ML-r2SCAN meta-GGA gives Zn2TiON2 (space group P63mc) an isotropic average of the lattice thermal conductivity tensor at room temperature without isotopic disorder (phonon Boltzmann equation, r2SCAN meta-GGA) of 24.7 W/m·K.
ML-r²SCAN+rVV10 gives the (100) face of Ba8Pd2Cu (space group C2/m, monoclinic) a specific surface energy of 0.35 J/m².
ML-r2SCAN meta-GGA gives Cs7Be2Sb3O3F14 (space group Fmmm, orthorhombic) an ε(0) of 7.9.
ML-r2SCAN meta-GGA predicts that RbNbO3 (space group P21/c, monoclinic) has an ε_elec from r2SCAN of 3.47.
ML-r2SCAN meta-GGA predicts that Sc4V2Al3C3 (space group C2/c, monoclinic) has an incompressibility of 120 GPa.
ML-r²SCAN with hybrid band edges predicts that the interface between Ta0.6Tm0.4O2.1 and Si (remark: a learned potential made the glass; this method failed a lab check; 4f levels left out) has a ΔE_c (barrier for electrons) of 0.99 eV.
ML-r²SCANh gives BiAlO3 (space group R-3c, rhombohedral) an ε(0) of 73.
ML-r2SCAN meta-GGA predicts that ZrGa2 in contact with AlGaN2(000-1) has an interfacial energy of 1.07 J/m².
ML-r2SCAN meta-GGA predicts that Nb2Li (space group R-3m, rhombohedral) has an intrinsic resistivity at 300 K of 34.0 μΩ-cm.
ML-r²SCAN+rVV10 with HSE06 band edges predicts that MgGeN2(100) (Pna21) deposited on Cu2HgSiTe4(110) (I-42m) has a ΔE_v (MgGeN2 relative to Cu2HgSiTe4) of -1.63 eV.
ML-r2SCAN meta-GGA gives amorphous Ni84Sr13Hf3 oxide (remark: a learned potential made the glass) an ε_s of 12.8.
ML-r²SCAN with HSE06's shift gives (SiO2)0.969(Li2O)0.031 glass (remark: a learned potential made the glass; this method failed a lab check) an estimated E_Tauc of 7.78 eV.
ML-r²SCAN on a learned potential's paths gives gold vacancy (V_{Au}) diffusion in Ba6AuIn2 (space group P21/c, monoclinic) (path: the easiest) an E_mig of 1.49 eV.
ML-r²SCAN+rVV10 gives the (11-24) surface of SrCuP (space group P63/mmc) a workfunction of 2.93 eV.
ML-r²SCAN+rVV10 gives a film of InS(100) (Pnnm) on NaCl(100) (Fm-3m) (remark: this method failed a lab check) a work of separation W_sep of 0.15 J/m².
ML-r²SCAN+rVV10 predicts that monolayer ZrSe2 on Cu(110) has an ideal work of separation (unrelaxed) of 1.13 J/m².
ML-r²SCAN+rVV10 gives Ge0.51Si0.23Y0.22B0.04O1.479N0.261 glass (remark: a learned potential made the glass) an E of 85 GPa.
an ML model of the study of a defect (r²SCAN, against HSE06's band edges) predicts that a silicon-on-selenium substitution (SiSe) in La2MgO2Se2 (space group P-4m2, tetragonal) (remark: further charges may be stable) has a defect formation enthalpy at mid-gap E_F under the growth conditions most favourable to the defect of 2.48 eV.
an ML model of the study of adsorption in HSE06+D4 (starting from r²SCAN's structures) gives the (110) surface of BeSnAs2 (space group I-42d) an energy change on sulfur adsorption using the HSE06 hybrid functional with Grimme's D4 dispersion of -0.43 eV.
ML-r2SCAN meta-GGA predicts that GeFePI (space group P4/nmm) has a modulus of rigidity (G) of 18.3 GPa.
ML-r²SCAN+U gives VYFe2O5 (space group Pmma, orthorhombic) (remark: without LO-TO splitting) a maximum zone-center phonon frequency (no LO-TO splitting) of 660 1/cm.
ML-r2SCAN meta-GGA predicts that the (010) face of Hf2Ge4N3 (space group Pc, monoclinic) has a specific surface energy of 1.16 J/m².
ML-r2SCAN meta-GGA predicts that Ti5In2Bi (space group I4/mmm, tetragonal) has an estimated bandgap energy of 0.00 eV.
ML-r²SCAN with HSE06 band edges gives a lithium-on-strontium substitution (LiSr) in SrGe2TeO8 (space group P21, monoclinic) (in the growth regime where the defect forms most readily) (remark: further charges may be stable) a defect formation energy with E_F halfway between the VBM and CBM of 1.87 eV.